Within ML-r2SCAN, Br1 Mo1 O4 Y1 in No. 2 is found to have an effective mass of a hole (m*h) of 1.24 m_e.

Cl2 F4 Ga1 Sc1 in No. 38 was studied in ML-r2SCAN+rVV10, where its effective mass of a hole (m*h) equals 2.04 m_e.

Fr2 Te2 Zn1 in No. 72 was studied in ML-r2SCAN+rVV10, where its effective mass of a hole (m*h) equals 1.74 m_e.

Li2Y2PaSe6 in C2/m was studied in ML-r2SCAN+rVV10, where its effective mass of a hole (m*h) equals 26.5 m_e.

Within ML-r2SCAN+U, Mn1 O9 Sr3 Ti2 in No. 164 is found to have an effective mass of a hole (m*h) of 1.93 m_e.

Within ML-r2SCAN, RbSc2(CO3)3F in P-6m2 is found to have an effective mass of a hole (m*h) of 3.8 m_e.

Within ML-r2SCAN, Hg2CdS3 in Cmc21 is found to have an effective mass of a hole (m*h) of 1.01 m_e.

Within ML-r2SCAN, Am1 Gd1 O2 S1 in No. 156 is found to have an effective mass of a hole (m*h) of 4.2 m_e.

Within ML-r2SCAN, Rb2Sn6O13 in I41md is found to have an effective mass of a hole (m*h) of 6.4 m_e.

Within ML-r2SCAN+U, Al1 La2 O6 V1 in No. 14 is found to have an effective mass of a hole (m*h) of 10.0 m_e.

Within ML-r2SCAN, averaged at 300 K, over all directions, Zn2HfPbN4 in Pmn21 is found to have an average hole effective mass of 1.31 m_e.

Na2AgCeBr6 in P21/m was studied in ML-r2SCAN+rVV10, where its effective mass of a hole (m*h) equals 24.2 m_e.

Within ML-r2SCAN+U, Mo2 O18 P6 V1 in No. 162 is found to have an effective mass of a hole (m*h) of 21.9 m_e.

Sb2 Se9 Sn6 in No. 63 was studied in ML-r2SCAN+rVV10, where its effective mass of a hole (m*h) equals 0.205 m_e.

Ba1 O4 Sn3 in No. 2 was studied in ML-r2SCAN+rVV10, where its effective mass of a hole (m*h) equals 0.92 m_e.

KSr2ScSi2O8 in P-3m1 was studied in ML-r2SCAN, where its effective mass of a hole (m*h) equals 3.08 m_e.